A fitted model's guesses for possibly hypothetical materials (not calculations)

ML-r2SCAN, quasi-harmonic to first order predicts that B20In2Ru3Y5 (space group Pmmm) has a mean linear thermal expansion at 300 K by r2SCAN of 6.8 10⁻⁶/K.
ML-DFT-r2SCAN gives Al2Ca4LaRu3 (space group C2/m) a mean linear thermal expansion at 300 K of 11.7 ppm/K.
ML-r2SCAN, quasi-harmonic to first order gives B6CoVY (space group Pmma) a mean linear thermal expansion at 300 K by r2SCAN of 6.3 10⁻⁶/K.
ML-r2SCAN, quasi-harmonic to first order gives MgMo3O6 (space group Cmmm) a mean linear thermal expansion at 300 K by r2SCAN of 5.5 10⁻⁶/K.
ML-r2SCAN, quasi-harmonic to first order predicts that GaNTi2 (space group P4/nmm) has a mean linear thermal expansion at 300 K by r2SCAN of 8.2 10⁻⁶/K.
ML-r2SCAN, quasi-harmonic to first order predicts that Au5Ge2As3 (space group I4/mmm) has a mean linear thermal expansion at 300 K by r2SCAN of 16.0 10⁻⁶/K.
ML-r2SCAN, quasi-harmonic to first order predicts that Ni2O7Sc2 (space group Fd-3m) has a mean linear thermal expansion at 300 K by r2SCAN of 7.5 10⁻⁶/K.
ML-r2SCAN, quasi-harmonic to first order gives Pt7Sb3Zr (space group Fm-3m) a mean linear thermal expansion at 300 K by r2SCAN of 10.5 10⁻⁶/K.
ML-r2SCAN, quasi-harmonic to first order predicts that CuGa2Lu (space group Cmcm) has a mean linear thermal expansion at 300 K by r2SCAN of 14.8 10⁻⁶/K.
ML-r2SCAN+rVV10, quasi-harmonic to first order gives LiScS2 (space group R-3m) a mean linear thermal expansion at 300 K by r2SCAN of 19.9 10⁻⁶/K.
ML-r2SCAN+rVV10 gives AlMg3Sb3 (space group Pnma) a mean linear thermal expansion at 300 K of 15.4 ppm/K.
ML-DFT-r2SCAN predicts that AlBiO3 (space group Pnma) has a mean linear thermal expansion at 300 K of 10.2 ppm/K.
ML-r2SCAN, quasi-harmonic to first order predicts that C5Ir5Pt5Sc4Y6 (space group Cmmm) has a mean linear thermal expansion at 300 K by r2SCAN of 8.0 10⁻⁶/K.
ML-r2SCAN, quasi-harmonic to first order predicts that AlCrSnY (space group F-43m) has a mean linear thermal expansion at 300 K by r2SCAN of 15.9 10⁻⁶/K.
ML-DFT-r2SCAN predicts that Sr3GaP3 (space group Cmce) has a mean linear thermal expansion at 300 K of 13.0 ppm/K.
ML-r2SCAN, quasi-harmonic to first order predicts that Au3Sb4Sc3 (space group I-43d) has a mean linear thermal expansion at 300 K by r2SCAN of 15.0 10⁻⁶/K.
ML-r2SCAN, quasi-harmonic to first order predicts that TcIrB2 (space group Pmmn) has a mean linear thermal expansion at 300 K by r2SCAN of 5.7 10⁻⁶/K.
ML-DFT-r2SCAN gives Cd7S8Zn (space group P-1) a mean linear thermal expansion at 300 K of 5.0 ppm/K.
ML-DFT-r2SCAN gives Ba3Ca3HfN3 (space group P63/m) a mean linear thermal expansion at 300 K of 14.7 ppm/K.
ML-r2SCAN, quasi-harmonic to first order predicts that Ga2Ge2O7 (space group P-1) has a mean linear thermal expansion at 300 K by r2SCAN of 4.7 10⁻⁶/K.
ML-r2SCAN, quasi-harmonic to first order predicts that Co9Fe16Rh3Si4 (space group Fmm2) has a mean linear thermal expansion at 300 K by r2SCAN of 10.3 10⁻⁶/K.
ML-r2SCAN+rVV10, quasi-harmonic to first order predicts that Bi3CaGeY3 (space group P-6m2) has a mean linear thermal expansion at 300 K by r2SCAN of 12.3 10⁻⁶/K.
ML-r2SCAN, quasi-harmonic to first order gives aluminium orthoborate (space group R-3c) a mean linear thermal expansion at 300 K by r2SCAN of 5.3 10⁻⁶/K.
ML-r2SCAN+rVV10 gives K5O27RbSi12 (space group P321) a mean linear thermal expansion at 300 K of 7.0 ppm/K.
ML-DFT-r2SCAN gives KCuAs (space group P63/mmc) a mean linear thermal expansion at 300 K of 20.1 ppm/K.
ML-r2SCAN, quasi-harmonic to first order gives Sc6Mn16Ga7Zn (space group Fm-3m) a mean linear thermal expansion at 300 K by r2SCAN of 14.0 10⁻⁶/K.
ML-r2SCAN, quasi-harmonic to first order gives Ba9Si3Bi2Mo5O21 (space group P21/c) a mean linear thermal expansion at 300 K by r2SCAN of 8.4 10⁻⁶/K.
ML-DFT-r2SCAN predicts that dimagnesium stannide (space group Fm-3m) has a mean linear thermal expansion at 300 K of 15.3 ppm/K.
ML-r2SCAN, quasi-harmonic to first order gives MgRu2Ta (space group Fm-3m) a mean linear thermal expansion at 300 K by r2SCAN of 7.4 10⁻⁶/K.
ML-r2SCAN+rVV10, quasi-harmonic to first order predicts that PdSiS3 (space group Cmmm) has a mean linear thermal expansion at 300 K by r2SCAN of 9.8 10⁻⁶/K.
ML-r2SCAN, quasi-harmonic to first order gives Ba9Sc6O19 (space group P4/nmm) a mean linear thermal expansion at 300 K by r2SCAN of 10.8 10⁻⁶/K.
ML-DFT-r2SCAN predicts that In3AlP4 (space group P-43m) has a mean linear thermal expansion at 300 K of 4.7 ppm/K.